ML estimates for real and hypothetical materials (not calculations):

With ML-r2SCAN+rVV10, we obtain for the ML PdS$_{2}$/VN(100) interface an unrelaxed work of adhesion of 0.8 J/m^2.

With ML-r2SCAN, we obtain for amorphous silicon lanthanum magnesium oxide (Si$_{0.56}$La$_{0.37}$Mg$_{0.07}$O$_{1.745}$) (remark: a learned potential made the glass) an estimated electronic gap counting tail states of 4.5 eV.